Machine-learning estimates, not calculations

With surrogate r2SCAN+rVV10, we obtain for Ni3Ge (100) (Pm-3m)/niobium ditelluride (10-1) (C2/m) a work of separation per unit area of 2.2 J m-2.
With surrogate r2SCAN+rVV10, we obtain for P6/mmm YB2(10-11) on Pm-3m NdHg(111) a work of separation per unit area of 2.2 J m-2.
With surrogate r2SCAN+rVV10, we obtain for Pm-3m ZrIr3(100) on Pm-3m NbIr3(110) a work of separation per unit area of 6.1 J m-2.
With surrogate r2SCAN+rVV10, we obtain for lanthanum copper oxysulfide (001) (P4/nmm)/copper aluminum oxide (01-12) (R-3m) a work of separation per unit area of 0.9 J m-2.